Learned estimates of DFT results for known or invented materials:

Crystal  Symmetry  System  Method  Remark  Acceptor ionization energy (0/1-) [eV]
YSc3O6  Ia-3  Zr on Y's site  ML-r2SCAN with HSE06 band edges  further charges may be stable  5.09
CuYTe₂  P3m1  N_Te defect  ML-r2SCAN+rVV10 with HSE06 band edges  further charges may be stable  0.03